Compound  Symmetry  Functional  Daylight through a 10 nm film [%]
Sr₂Ag₃ZnAl₄  P4̄m2, #115  ML-r2SCAN  34
CaPt₃Si  I4mm, #107  ML-r2SCAN  21
Sc₃Zr₂S₈  C2/m, #12  ML-r2SCAN  60
SrMgCu₂Al₂  P3̄m1, #164  ML-r2SCAN  27
TaNi₃Cu  C2/c, #15  ML-r2SCAN  17
ZrNbNi  P2₁/m, #11  ML-r2SCAN  18
Nb6AgC4  Cmcm  ML-r2SCAN  23
IrAuZn₂  I4̄m2, #119  ML-r2SCAN  27
Sc2PtCu3Sn4  P-4m2  ML-r2SCAN  21
Zn3Zr2Ru4  C2/m  ML-r2SCAN  17
Y₄Ga₈Ag₃Pt₉  P4mm, #99  ML-r2SCAN  36
Li₂HgBi  F4̄3m, #216  ML-r2SCAN+rVV10  28
Pr₉Al₂Ga₁₀Ag₂  Pmma, #51  ML-r2SCAN  21
V₄C₂PS  P6̄m2, #187  ML-r2SCAN  28
Ru8Ga  R3m  ML-r2SCAN  7.6
V₂₆Ir₃W₃  Aea2, #41  ML-r2SCAN  15
La₄Au₂C  I4/mmm, #139  ML-r2SCAN  31
Ca₄Au₄Pt  I4/m, #87  ML-r2SCAN  37
Ti₂PdSi₂  C2/m, #12  ML-r2SCAN  25
La₃Hf₂Sb₆Pd₃Pt  P4/nmm, #129  ML-r2SCAN  27
La₂Ag₃AuPt₄  P4̄m2, #115  ML-r2SCAN  27
HfNiZn₄  P6̄m2, #187  ML-r2SCAN  27
Th₂Zn₂Sn  P4/mbm, #127  ML-r2SCAN  18
LaRhPdP  Cmcm, #63  ML-r2SCAN  31